Ca5Ta4O15 (P-3c1, trigonal), Ca diffusion via vacancies, ion charge: 2, path: the easiest | ML-r²SCAN on a learned potential's paths | migration barrier: 0.9 eV
Y3NbO7 (C222_1, orthorhombic), Y diffusion via vacancies, ion charge: 3, path: the easiest | ML-r²SCAN on a learned potential's paths | migration barrier: 2.3 eV
K2HgTe (P4/mmm, tetragonal), K_{i} diffusion, ion charge: 2, path: the easiest | ML-r²SCAN+rVV10 on a learned potential's paths | migration barrier: 0.1 eV
CaYCuTe2S (Cmcm), Cu migration by the interstitial mechanism, charge: 1, path: the easiest | ML-r²SCAN on a learned potential's paths | migration barrier: 0.3 eV